{"compound": "cubic Be₃Te₄Zn", "space_group": "P4̄3m", "system": "zinc-on-tellurium antisite (Zn_{Te})", "method": "ML-r2SCAN with HSE06 band edges", "remark": "further charges may be stable", "acceptor level (0/-) above Ev [eV]": 1.57}
{"compound": "tetragonal Ni₃P₂S₈", "space_group": "P4₂/mbc", "system": "substitutional gallium impurity at the sulfur site (Ga_{S})", "method": "ML-r2SCAN+rVV10 with HSE06 band edges", "remark": "further charges may be stable", "acceptor level (0/-) above Ev [eV]": 1.73}